Estimated by a model fitted to DFT

Formula & Method & Remark & Work of separation (WoS) [J/m^2] \\
\hline
NbO(110) [Pm-3m]/CdSiAs2(101) [I-42d] interface & surrogate r²SCAN+rVV10 & this method failed a lab check: work of separation & 1.62 \\
Zr5Ge3(10-10) [P63/mcm]/TiW(110) [Fd-3m] [bcc (110)] interface & surrogate r²SCAN+rVV10 & - & 4.37 \\
CuAu(001) [P4/mmm]/CsCl(110) [Pm-3m] interface & surrogate r²SCAN+rVV10 & this method failed a lab check: work of separation & 0.59 \\
MgCu2(111) [Fd-3m]/MoO2(100) [P21/c] interface & surrogate r²SCAN+rVV10 & - & 1.94 \\
Mg(10-10) [P63/mmc]/MgS(100) [Fm-3m] interface & surrogate r²SCAN+rVV10 & this method failed a lab check: work of separation & 0.47 \\
Nb2AlC(0001) [P63/mmc]/SrAg5(0001) [P6/mmm] interface & surrogate r²SCAN+rVV10 & - & 2.95 \\
Cu3Al(100) [Pmmn]/CuInS2(101) [I-42d] interface & surrogate r²SCAN+rVV10 & this method failed a lab check: work of separation & 1.32 \\
TaN(11-20) [P-62m]/TaTe4(100) [P4/mcc] interface & surrogate r²SCAN+rVV10 & - & 0.44 \\
Ni3S2(21-31) [R32]/NbB2(0001) [P6/mmm] interface & surrogate r²SCAN+rVV10 & - & 3.32 \\
Hf2Te(100) [C2/m]/PrPt2(100) [Fd-3m] interface & surrogate r²SCAN+rVV10 & - & 2.34 \\
BaSnO3(110) [Pm-3m]/PbTiO3(100) [P4mm] interface & surrogate r²SCAN+rVV10 & - & 1.81 \\
MoSi2(001) [I4/mmm]/RbCl(110) [Fm-3m] interface & surrogate r²SCAN+rVV10 & this method failed a lab check: work of separation & 0.44 \\
Hf2S(10-10) [P63/mmc]/MoB(001) [I41/amd] interface & surrogate r²SCAN+rVV10 & - & 3.15 \\
Cmcm BaPd(111) on P63/mmc Ti2AlN(0001) & surrogate r²SCAN+rVV10 & - & 2.54 \\
HfIr3(100) [Pm-3m]/PtP2(100) [Pa-3] interface & surrogate r²SCAN+rVV10 & this method failed a lab check: work of separation & 4.51 \\
ErSb(100) [Fm-3m]/Ba2CaWO6(110) [I4/m] interface & surrogate r²SCAN+rVV10 & this method failed a lab check: work of separation & 1.32 \\
P63/mcm Ti5Si3(10-10) on Fm-3m ErSb(100) & surrogate r²SCAN+rVV10 & - & 2.34 \\
Ti2O(10-10) [P-3m1]/GeSe(100) [Pnma] interface & surrogate r²SCAN+rVV10 & this method failed a lab check: work of separation & 2.98 \\
Hf(10-11) [P63/mmc]/LaPd3(111) [Pm-3m] interface & surrogate r²SCAN+rVV10 & - & 3.2 \\
Ta2N(0001) [P-31m]/TbHg(111) [Pm-3m] interface & surrogate r²SCAN+rVV10 & - & 3.66 \\
P6/mmm YB2(10-11) on Fm-3m La(110) & surrogate r²SCAN+rVV10 & - & 1.91 \\
Pm-3m HfIr3(100) on R-3m KYS2(10-11) & surrogate r²SCAN+rVV10 & this method failed a lab check: work of separation & 1.66 \\
Sr3P2O8(0001) [R-3m]/BaO(100) [Fm-3m] interface & surrogate r²SCAN+rVV10 & - & 0.59 \\
Pm-3m ScPt(110) on Fd-3m ZrMo2(111) & surrogate r²SCAN+rVV10 & - & 3.68 \\